A Si_{Al} center in orthorhombic ZnAlON (space group Pmc2_1, No. 26) was studied in ML-r2SCAN with HSE06 band edges (remark: further charges may be stable), where its transition level above valence band (+1/0) equals 3.42 eV.